Task: estimate the ML-r2SCAN+rVV10 result for monolayer GaTe on CuZn(110).
Answer: work per unit area to rigidly separate the interface 0.44 J/m2

Q: What does ML-r2SCAN+rVV10 give for single-layer h-BN in contact with Sn(100)?
A: The work per unit area to rigidly separate the interface is 0.30 J/m2.

Q: What does ML-r2SCAN+rVV10 give for single-layer α-In2Se3 (tetrahedral In down) in contact with Nb(100)?
A: The work per unit area to rigidly separate the interface is 5.86 J/m2.

Task: estimate the ML-r2SCAN+rVV10 result for single-layer PtTe2 in contact with TaSe2.
Answer: work per unit area to rigidly separate the interface 0.34 J/m2

Q: What does ML-r2SCAN+rVV10 give for monolayer antimonene on Nb2CS2?
A: The work per unit area to rigidly separate the interface is 0.30 J/m2.

Task: estimate the ML-r2SCAN+rVV10 result for monolayer WSe2 on TaSe2.
Answer: work per unit area to rigidly separate the interface 0.32 J/m2

Task: estimate the ML-r2SCAN+rVV10 result for single-layer HfSe2 in contact with Co(0001).
Answer: work per unit area to rigidly separate the interface 1.03 J/m2

Task: estimate the ML-r2SCAN+rVV10 result for monolayer PtTe2 on VS2.
Answer: work per unit area to rigidly separate the interface 0.34 J/m2

Q: What does ML-r2SCAN+rVV10 give for single-layer WS2 in contact with TiSe2?
A: The work per unit area to rigidly separate the interface is 0.28 J/m2.

Task: estimate the ML-r2SCAN+rVV10 result for monolayer BiOCl on TaC(100).
Answer: work per unit area to rigidly separate the interface 0.48 J/m2

Task: estimate the ML-r2SCAN+rVV10 result for single-layer MoS2 in contact with Nb(110).
Answer: work per unit area to rigidly separate the interface 2.29 J/m2

Task: estimate the ML-r2SCAN+rVV10 result for monolayer TiS3 on Pt(110).
Answer: work per unit area to rigidly separate the interface 2.06 J/m2

Q: What does ML-r2SCAN+rVV10 give for single-layer MoSSe (Se side down) in contact with Sb(0001)?
A: The work per unit area to rigidly separate the interface is 0.24 J/m2.

Task: estimate the ML-r2SCAN+rVV10 result for single-layer phosphorene in contact with graphite.
Answer: work per unit area to rigidly separate the interface 0.34 J/m2

Task: estimate the ML-r2SCAN+rVV10 result for single-layer BiOI in contact with Td-WTe2.
Answer: work per unit area to rigidly separate the interface 0.21 J/m2

Q: What does ML-r2SCAN+rVV10 give for single-layer InSe in contact with TaN(110)?
A: The work per unit area to rigidly separate the interface is 4.00 J/m2.

Task: estimate the ML-r2SCAN+rVV10 result for single-layer BiOBr in contact with Ir(110).
Answer: work per unit area to rigidly separate the interface 0.76 J/m2

Q: What does ML-r2SCAN+rVV10 give for single-layer HfS2 in contact with Td-WTe2?
A: The work per unit area to rigidly separate the interface is 0.25 J/m2.

Q: What does ML-r2SCAN+rVV10 give for single-layer WS2 in contact with Ru(11-20)?
A: The work per unit area to rigidly separate the interface is 1.78 J/m2.

Task: estimate the ML-r2SCAN+rVV10 result for single-layer GeSe in contact with Nb(110).
Answer: work per unit area to rigidly separate the interface 4.53 J/m2

Task: estimate the ML-r2SCAN+rVV10 result for single-layer MoSe2 in contact with HfSiS.
Answer: work per unit area to rigidly separate the interface 0.30 J/m2

Q: What does ML-r2SCAN+rVV10 give for monolayer SnO on 1T-TaSe2?
A: The work per unit area to rigidly separate the interface is 0.24 J/m2.

Q: What does ML-r2SCAN+rVV10 give for single-layer BiOI in contact with NiSi2(111)?
A: The work per unit area to rigidly separate the interface is 0.28 J/m2.

Q: What does ML-r2SCAN+rVV10 give for single-layer Bi2Te3 in contact with Fe(110)?
A: The work per unit area to rigidly separate the interface is 2.30 J/m2.

Task: estimate the ML-r2SCAN+rVV10 result for single-layer BiOBr in contact with In(101).
Answer: work per unit area to rigidly separate the interface 0.31 J/m2

Task: estimate the ML-r2SCAN+rVV10 result for single-layer MoSe2 in contact with Ag(111).
Answer: work per unit area to rigidly separate the interface 0.71 J/m2

Task: estimate the ML-r2SCAN+rVV10 result for single-layer α-In2Se3 (octahedral In down) in contact with NiAl(110).
Answer: work per unit area to rigidly separate the interface 2.31 J/m2

Task: estimate the ML-r2SCAN+rVV10 result for single-layer SnSe in contact with Re(0001).
Answer: work per unit area to rigidly separate the interface 2.65 J/m2

Q: What does ML-r2SCAN+rVV10 give for single-layer Bi2Se3 in contact with PdBi2?
A: The work per unit area to rigidly separate the interface is 0.40 J/m2.

Q: What does ML-r2SCAN+rVV10 give for monolayer α-In2Se3 (tetrahedral In down) on Pd(100)?
A: The work per unit area to rigidly separate the interface is 1.85 J/m2.

Task: estimate the ML-r2SCAN+rVV10 result for single-layer GeSe in contact with Bi(01-12).
Answer: work per unit area to rigidly separate the interface 0.44 J/m2

Task: estimate the ML-r2SCAN+rVV10 result for monolayer SnO on Td-WTe2.
Answer: work per unit area to rigidly separate the interface 0.20 J/m2